Estimated by a model fitted to DFT

With ML-estimated r²SCAN+rVV10, we obtain for SrSn2As2(0001) (R-3m) on BaAg5(0001) (P6/mmm) a W_sep of 1.02 J/m2.